Machine-learning estimates, not calculations

| Compound | Functional | Remark | W_sep [J/m²] |
|---|---|---|---|
| IrO2(110) (rutile structure)–Ta(110) interface | ML-estimated r²SCAN+rVV10 | this method has passed no lab check, and failed one on pairs that react | 5 |
| Th2N2Te(101)/ZnSe(110) junction | ML-estimated r²SCAN+rVV10 | - | 0.6 |